Machine-learning estimates, not calculations

Compound & Symmetry & Case & Functional & Result \\
\hline
fluorite CaF2 & - & scandium at a calcium site next to strontium in place of one calcium atom & ML-HSE06 & pair binding energy for a Fermi level at mid-gap 0.16 eV \\
rutile SnO2 & P42/mnm & Mn atom at an interstitial site beside a Ta_Sn substitution & estimated HSE06 & reaction energy gain for Ta_Sn(+1) + Mn_i(+1) → Ta_Sn–Mn_i(+2) -0.15 eV \\
C & Fd-3m & Co at an interstitial site in the first coordination shell of a single Na interstitial & ML-HSE06 & energy lowering upon pairing, Co_i(-1) + Na_i(+1) + e⁻ → Co_i–Na_i(-1) 2.13 eV \\
silicon & - & nearest-neighbour pair of S occupying one Si site and B substituting for Si & ML-estimated HSE06 & binding energy, neutral complex from neutral partners 1.4 eV \\
h-BN & P63/mmc & complex of fluorine substituting for nitrogen and tin substituting for boron & ML-predicted HSE06 & charge-neutral pair binding energy 3.8 eV \\
HfZrO4 & Pc & Sr on the Hf sublattice and one Ta atom in place of a host Zr atom on neighbouring sites, an ordered alloy & ML-estimated HSE06 & binding energy (attraction positive) for Sr_Hf(-2) + Ta_Zr(+1) → Sr_Hf–Ta_Zr(-1) 0.48 eV \\
InGaZnO4 & P2/m & Fe_Ga-F_i complex, an ordered alloy & ML-estimated HSE06 & binding energy (positive if they attract) (Fermi level at the valence band's top) -0.04 eV \\
zircon-type HfSiO4 & - & Ge replacing a Hf atom paired with a La_Hf substitution & ML-estimated HSE06 & stabilization energy of the pair in Ge_Hf(-2) + La_Hf(-1) → Ge_Hf–La_Hf(-3) -0.39 eV \\
α-quartz SiO2 & - & Hf occupying one Si site directly beside substitutional Zn on the Si site & ML-HSE06 & binding energy (positive if they attract) (Hf_Si(0) + Zn_Si(-2) → Hf_Si–Zn_Si(-2)) 0.04 eV \\
wurtzite BeO & P63mc & La on Be's site next to Mg on Be's site & surrogate HSE06 & binding energy for La_Be(-1) + Mg_Be(-2) → La_Be–Mg_Be(-3) 0.75 eV \\
zinc-blende GaP & - & nearest-neighbor pair of a Mn_Ga substitution and C replacing a P atom & ML-estimated HSE06 & binding energy of the neutral pair 0.2 eV \\
wurtzite GaN & P63mc & complex of substitutional Sb on the Ga site and substitutional B on the Ga site at nearest-neighbour separation & surrogate HSE06 & complex binding energy, B_Ga(0) + Sb_Ga(+2) → B_Ga–Sb_Ga(+2) 0.17 eV \\
bixbyite In2O3 & - & single Ga atom replacing In as a nearest neighbour of Ca on the In sublattice & ML-estimated HSE06 & charge-neutral pair binding energy 0.36 eV \\
4H-SiC & P63mc & substitutional Sr on the C site and the Cl_C substitutional defect on neighbouring sites & ML-predicted HSE06 & binding energy at E_F = the conduction band's bottom 0.64 eV \\
α-quartz GeO2 & - & Si substituting for O and an interstitial C atom on neighbouring sites & surrogate HSE06 & binding energy in the neutral charge state 3.5 eV \\
zinc-blende ZnSe & - & As_Se-Li_Zn complex & ML-estimated HSE06 & binding energy (positive if they attract) (As_Se(0) + Li_Zn(-1) → As_Se–Li_Zn(-1)) 0.2 eV \\
rhombohedral LaAlO3 & - & Ge_La-Na_Al complex & ML-HSE06 & fixed-charge binding energy for Ge_La(+1) + Na_Al(+2) → Ge_La–Na_Al(+3) 0.89 eV \\
zinc-blende GaAs & - & nearest-neighbor pair of silicon replacing a gallium atom and an Ag_Ga substitution & surrogate HSE06 & energy lowering upon pairing, Ag_Ga(-1) + Si_Ga(+1) → Ag_Ga–Si_Ga(0) 0.42 eV \\
zinc-blende InP & - & nearest-neighbor pair of nickel at an indium site and a C_P substitution & ML-estimated HSE06 & binding energy of the 0 complex 0.56 eV \\
zinc-blende SiGe & F-43m & Ga substituting for Ge immediately neighbouring substitutional Sn on the Ge site, an ordered alloy & surrogate HSE06 & binding energy for Ga_Ge(-1) + Sn_Ge(0) → Ga_Ge–Sn_Ge(-1) 0 eV \\
ferroelectric orthorhombic HfO2 & - & Al_Hf-Ca_Hf pair & ML-predicted HSE06 & complex binding energy, Al_Hf(-1) + Ca_Hf(0) → Al_Hf–Ca_Hf(-1) 1.24 eV \\
alpha-Al2O3 & R-3c & Na_i interstitial beside a magnesium atom occupying an aluminum site & estimated HSE06 & binding energy of the neutral pair 7.92 eV \\
wurtzite ZnO & P63mc & complex of an I_O substitution and Li at a Zn site & ML-HSE06 & energy gain upon I_O(+1) + Li_Zn(-1) → I_O–Li_Zn(0) 1.11 eV \\
wurtzite AlN & P63mc & substitutional Li on the Al sublattice next to P substituting for N & ML-predicted HSE06 & binding energy (positive if they attract) (Li_Al(0) + P_N(0) → Li_Al–P_N(0)) 2.47 eV \\